Surrogate-model predictions for materials that may not exist.

We ran ML-r2SCAN meta-GGA on the Ba2La2Si4O13(1-10) surface (space group #2) and found that its ionization potential (IP) is 5.78 eV.
We ran ML-r2SCAN meta-GGA on the KMgBi(001) surface (space group #129) and found that its ionization potential (IP) is 2.42 eV.
We ran ML-r2SCAN meta-GGA on the RbBaAs(331) surface (space group #216) and found that its ionization potential (IP) is 2.29 eV.
We ran ML-r2SCAN meta-GGA on the CsScN2(21-37) surface (space group #166) and found that its ionization potential (IP) is 1.56 eV.
When the SrYScO4(10-12) surface (space group #189) is calculated with ML-r2SCAN meta-GGA, the ionization potential (IP) is 4.73 eV.
We ran ML-r2SCAN meta-GGA on the Na3OF(310) surface (space group #221) and found that its ionization potential (IP) is 3.05 eV.
We ran ML-r2SCAN+U+rVV10 on the (211) surface of Li6VO5Cl (space group F-43m) and found that its ionization potential (IP) is 5.79 eV.
We ran ML-r2SCAN+D4 on the C26H26O2N10Te14(010) surface (space group #2) and found that its ionization potential (IP) is 4.53 eV.
We ran ML-r2SCAN meta-GGA on the RbK2Sc(PO4)2(0001) surface (space group #164) and found that its ionization potential (IP) is 5.57 eV.
When the Cu2Nb2O7(010) surface (space group #63) is calculated with ML-r2SCAN meta-GGA, the ionization potential (IP) is 7.14 eV.
We ran ML-r2SCAN+U on the Ni2Cr2Si2O9(01-12) surface (space group #165) and found that its ionization potential (IP) is 6.03 eV.
We ran ML-r2SCAN meta-GGA on the AgZnInTe3(100) surface (space group #122) and found that its ionization potential (IP) is 5.28 eV.
When the Cs4BiGa3(100) surface (space group #2) is calculated with ML-r2SCAN meta-GGA, the ionization potential (IP) is 1.72 eV.
When the (100) surface of HfZrF8 (space group Pnma) is calculated with ML-r2SCAN+rVV10, the ionization potential (IP) is 10.27 eV.
We ran ML-r2SCAN meta-GGA on the (001) surface of Sr2GaNbO6 (space group P43212) and found that its ionization potential (IP) is 5.08 eV.
When the Cd3TeS2(010) surface (space group #9) is calculated with ML-r2SCAN+rVV10, the ionization potential (IP) is 5.94 eV.
When the Tm4TiO8(20-1) surface (space group #12) is calculated with ML-r2SCAN meta-GGA (remark: 4f levels left out), the ionization potential (IP) is 6.84 eV.
When the NaInCl3(11-20) surface (space group #146) is calculated with ML-r2SCAN+rVV10, the ionization potential (IP) is 6.58 eV.
We ran ML-r2SCAN+rVV10 on the (100) surface of NaZnAsO4 (sodium zinc arsenate) (space group #82) and found that its ionization potential (IP) is 7.60 eV.
We ran ML-r2SCAN meta-GGA on the (31-1) surface of ZnTi2F10 (space group C2/m) and found that its ionization potential (IP) is 9.90 eV.
We ran ML-r2SCAN+rVV10 on the (112) surface of Na2CS3 (sodium trithiocarbonate) (space group #63) and found that its ionization potential (IP) is 4.94 eV.
We ran ML-r2SCAN meta-GGA on the (001) surface of Ba4RhIr2O10 (space group Cmc21) and found that its ionization potential (IP) is 3.16 eV.
We ran ML-r2SCAN meta-GGA on the (10-10) surface of YZn2AsN4 (space group P3121) and found that its ionization potential (IP) is 4.46 eV.
We ran ML-r2SCAN meta-GGA on the NaHoGeO4(010) surface (space group #62) (remark: 4f levels left out) and found that its ionization potential (IP) is 5.86 eV.
When the (100) surface of La6MoP12O33 (space group P-4m2) is calculated with ML-r2SCAN meta-GGA, the ionization potential (IP) is 4.28 eV.
We ran ML-r2SCAN+rVV10 on the ScSnSbS5(110) surface (space group #2) and found that its ionization potential (IP) is 5.93 eV.
We ran ML-r2SCAN+U on the AlZrSbO6(110) surface (space group #102) and found that its ionization potential (IP) is 7.71 eV.
When the WMoO6(010) surface (space group #7) is calculated with ML-r2SCAN meta-GGA, the ionization potential (IP) is 8.32 eV.
We ran ML-r2SCAN meta-GGA on the C2H3O3PPb(21-31) surface (space group #148) and found that its ionization potential (IP) is 6.03 eV.
When the CuZnO2(001) surface (space group #14) is calculated with ML-r2SCAN meta-GGA, the ionization potential (IP) is 5.05 eV.
When the (101) surface of K2MnV2O7 (space group P-421m) is calculated with ML-r2SCAN+rVV10, the ionization potential (IP) is 4.07 eV.
We ran ML-r2SCAN+rVV10 on the AsAl3O6(20-1) surface (space group #5) and found that its ionization potential (IP) is 6.88 eV.